{"formula": "Ca2Si9S20", "sg": "No. 121", "case": "(100) surface", "xc": "ML-r2SCAN", "ionisation energy [eV]": 6.28}
{"formula": "Sr3CoTi2O9", "sg": "P-3m1", "case": "(10-11) surface", "xc": "ML-r²SCAN+rVV10", "ionisation energy [eV]": 5.42}
{"formula": "CaTiTeO6", "sg": "No. 163", "case": "(11-23) surface", "xc": "ML-r2SCAN", "ionisation energy [eV]": 7.15}
{"formula": "Zn3SiGeO7", "sg": "No. 4", "case": "(101) surface", "xc": "ML-r2SCAN", "ionisation energy [eV]": 7.21}